PbTe (space group Fm-3m), Te–Pb antisite pair, charge: 0 | ML-r2SCAN | formation energy of a pair of neighbouring anti-site defects 2.92 eV
AuPdRhMn (space group Pmmm), Pd–Rh antisite pair, charge: 0 | ML-r2SCAN | formation energy of a pair of neighbouring anti-site defects -0.02 eV
PaLi2Br6 (space group P42/mnm), Li–Pa antisite pair, charge: 0 | ML-r2SCAN+rVV10 | formation energy of a pair of neighbouring anti-site defects 2.50 eV
CaBa2Te3 (space group Imm2), Ba–Ca antisite pair, charge: 0 | ML-r2SCAN+rVV10 | formation energy of a pair of neighbouring anti-site defects -0.03 eV